amorphous Al₂O₃-Sc₂O₃-SiO₂ (30.6 mol% Sc₂O₃ and 19.8 mol% SiO₂, balance Al₂O₃) | ML-r2SCAN (remark: a learned potential made the glass) | estimated gap with tail states: 4.2 eV
amorphous Al₂O₃-SrO-SiO₂-TiO₂ (26.4 mol% SiO₂, 25.8 mol% Al₂O₃ and 8.8 mol% TiO₂, balance SrO) | ML-HSE06 (remark: a learned potential made the glass) | estimated gap with tail states: 4.9 eV
amorphous As61La39 oxide | ML-r2SCAN (remark: a learned potential made the glass) | estimated gap with tail states: 3.7 eV
amorphous Si35La34Y31 oxide | ML-HSE06 (remark: a learned potential made the glass) | estimated gap with tail states: 5.5 eV
amorphous S₅₅Ni₂₅Si₁₂Sb₈ | ML-HSE06 (remark: a learned potential made the glass) | estimated gap without tail states: 2.7 eV
amorphous Te₆₉Ge₁₈Sb₁₃ | ML-HSE06 (remark: a learned potential made the glass) | estimated gap without tail states: 1.2 eV
amorphous Al₀.₇₇Ta₀.₂₃O₁.₀₃N₀.₄₆ | ML-HSE06 (remark: a learned potential made the glass) | estimated gap with tail states: 3.7 eV
amorphous Ta₂O₅-SiO₂ (38.9 mol% Ta₂O₅, balance SiO₂) | ML-HSE06 (remark: a learned potential made the glass) | estimated gap with tail states: 5.0 eV
amorphous MgO-Al₂O₃-La₂O₃ (29 mol% Al₂O₃ and 9 mol% La₂O₃, balance MgO) | ML-HSE06 (remark: a learned potential made the glass) | estimated gap with tail states: 4.9 eV
amorphous Se₆₇As₂₃S₁₀ | ML-r2SCAN+D3 (remark: a learned potential made the glass) | estimated gap without tail states: 1.7 eV
amorphous Te₆₂Si₂₀Sb₁₈ | ML-HSE06 (remark: a learned potential made the glass) | estimated gap without tail states: 1.6 eV
amorphous S₄₂Se₂₈Ta₂₄Ge₆ | ML-r2SCAN+D3 (remark: a learned potential made the glass) | estimated gap without tail states: 1.9 eV
amorphous Si₀.₈₁Y₀.₁₉O₁.₀₁N₀.₅₉ | ML-r2SCAN (remark: a learned potential made the glass) | estimated gap with tail states: 3.6 eV
amorphous Se₄₆Ge₂₄As₂₄Ga₆ | ML-r2SCAN+D3 (remark: a learned potential made the glass) | estimated gap without tail states: 1.5 eV
amorphous La₂O₃/Ta₂O₅-doped SiO₂ (17.7 mol% La₂O₃ and 4.3 mol% Ta₂O₅) | ML-HSE06 (remark: a learned potential made the glass) | estimated gap with tail states: 5.6 eV
amorphous SiO₂-SrO-La₂O₃ (37.1 mol% SrO and 12.4 mol% La₂O₃, balance SiO₂) | ML-r2SCAN (remark: a learned potential made the glass) | estimated gap with tail states: 4.3 eV